Surrogate-model predictions

Formula, Space group, Case, Functional, Remark, Result
α-quartz SiO2, -, Zn on Si's site next to interstitial Si, ML-predicted HSE06, -, energy released by the reaction Zn_Si(-1) + Si_i(+2) → Zn_Si–Si_i(+1) 5.14 eV
SiC, P63mc, "Mn in interstitial configuration, q = 0, 4H", surrogate HSE06, -, migration energy 2.27 eV
monoclinic HfO2, -, "vacancy-assisted Si on O sites (with V_O), q = 0", estimated HSE06, -, kinetic barrier to long-range diffusion 2.88 eV
diamond (C), -, Pt occupying one C site in the first coordination shell of Al occupying one C site, ML-estimated HSE06, shallow levels aren't counted, location of ε(-1/-2) above the valence band edge 4.49 eV